Estimates for ideal, clean interfaces

Pa(110) deposited on Ru(0001) by ML-estimated r²SCAN+rVV10 => work of separation 5.29 J/m²
YbPd(111) deposited on HfTe2(0001) by ML-estimated r²SCAN+rVV10 => work of separation 1.39 J/m²
LaScO3(100) deposited on Ag2SO4(011) by ML-estimated r²SCAN+rVV10 => work of separation 1.42 J/m²
Fm-3m NiSi2(111) on P3112 V6C5(0001) by ML-estimated r²SCAN+rVV10 => work of separation 3.27 J/m²
Ta2C(0001) deposited on PbSe(110) by ML-estimated r²SCAN+rVV10 (remark: this method failed a lab check: work of separation) => work of separation 2.4 J/m²
CuAl2(101) deposited on V2GaC(0001) by ML-estimated r²SCAN+rVV10 => work of separation 4.03 J/m²
monoclinic MoO2(010) deposited on Ti2GaN(0001) by ML-estimated r²SCAN+rVV10 => work of separation 4.35 J/m²
CuZn(110) on top of TiO2(001) (anatase type) by ML-estimated r²SCAN+rVV10 (remark: this method failed a lab check: a work of adhesion's change between two substrates) => work of separation 0.83 J/m²
VIr3(100) deposited on Sc2S3(001) by ML-estimated r²SCAN+rVV10 (remark: this method failed a lab check: work of separation) => work of separation 2.03 J/m²
Cu3Al(021) deposited on Mg(0001) by ML-estimated r²SCAN+rVV10 => work of separation 2.03 J/m²
SrBi2O4(100) deposited on SnS(100) by ML-estimated r²SCAN+rVV10 => work of separation 0.33 J/m²
Cu2CdGeTe4(001) deposited on ThOSe(001) by ML-estimated r²SCAN+rVV10 => work of separation 0.31 J/m²
Pnma Nb2C(201) on I41/amd CaCrO4(110) by ML-estimated r²SCAN+rVV10 (remark: this method failed a lab check: work of separation) => work of separation 2.3 J/m²
F-43m GaP(100) on P-4m2 AlGaAs2(100) [zincblende (110)] by ML-estimated r²SCAN+rVV10 => work of separation 1.1 J/m²
TiAl(110) deposited on YNi2(110) by ML-estimated r²SCAN+rVV10 => work of separation 3.46 J/m²
Ti(10-11) deposited on Rb2PtS2(011) by ML-estimated r²SCAN+rVV10 (remark: this method failed a lab check: work of separation) => work of separation 1.2 J/m²
BaAg5(10-10) deposited on Sr(0001) by ML-estimated r²SCAN+rVV10 => work of separation 1.52 J/m²
Cmcm BaPd(010) on Pnna GeAsSe(001) by ML-estimated r²SCAN+rVV10 (remark: this method failed a lab check: work of separation) => work of separation 1.04 J/m²
Te(10-10) deposited on PrOI(001) by ML-estimated r²SCAN+rVV10 => work of separation 0.2 J/m²
Pmn21 WTe2(001) on Pn-3m Cu2O(111) by ML-estimated r²SCAN+rVV10 (remark: this method failed a lab check: work of separation) => work of separation 0.54 J/m²
Pnma IrGe(011) on Fm-3m CsH(100) by ML-estimated r²SCAN+rVV10 (remark: this method failed a lab check: work of separation) => work of separation 1.06 J/m²
Sc2C(0001) deposited on AlTi4N3(0001) by ML-estimated r²SCAN+rVV10 => work of separation 3.15 J/m²
Pd2Ge(10-10) deposited on In2S3(001) by ML-estimated r²SCAN+rVV10 (remark: this method failed a lab check: work of separation) => work of separation 1.03 J/m²
TiSi2(001) [Fddd] deposited on tetragonal MoO2(100) by ML-estimated r²SCAN+rVV10 => work of separation 2.49 J/m²